Surrogate-model predictions for possibly hypothetical materials (not calculations):

ML-r2SCAN+rVV10 run on Bi(0001) on YF3(001) (β-YF3 structure) (remark: this method failed a lab check) finished: work of separation = 0.30 J/m2
ML-r2SCAN+rVV10 run on film of AgMg(110) on LiTaO3(11−20) (remark: this method failed a lab check) finished: work of separation = 1.21 J/m2
ML-r2SCAN+rVV10 run on film of Bi(0001) on Ni2B(112) (remark: this method failed a lab check) finished: work of separation = 1.72 J/m2
ML-r2SCAN+rVV10 run on film of Li(110) on Y2Si2O7(110) (remark: this method failed a lab check) finished: work of separation = 0.97 J/m2
ML-r2SCAN+rVV10 run on film of Tl(0001) on HfSi(111) (remark: this method failed a lab check) finished: work of separation = 1.32 J/m2
ML-r2SCAN+rVV10 run on W(110) on IrO2(110) (rutile structure) (remark: this method failed a lab check) finished: work of separation = 4.07 J/m2
ML-r2SCAN+rVV10 run on film of In(101) on W2C(101) (remark: this method failed a lab check) finished: work of separation = 2.46 J/m2
ML-r2SCAN+rVV10 run on Fe(110) on MoC(10−10) (tungsten carbide structure) (remark: this method failed a lab check) finished: work of separation = 5.27 J/m2
ML-r2SCAN+rVV10 run on film of RuAl(110) on C-terminated Ti3AlC(111) (remark: this method failed a lab check) finished: work of separation = 4.73 J/m2
ML-r2SCAN+rVV10 run on film of Be(0001) on CoSi2(111) (remark: this method failed a lab check) finished: work of separation = 2.80 J/m2
ML-r2SCAN+rVV10 run on film of Os(0001) on Ta-terminated ε-TaN-type TaN(0001) (remark: this method failed a lab check) finished: work of separation = 6.59 J/m2
ML-r2SCAN+rVV10 run on film of Fe(110) on CaMoO4(112) (remark: this method failed a lab check) finished: work of separation = 1.22 J/m2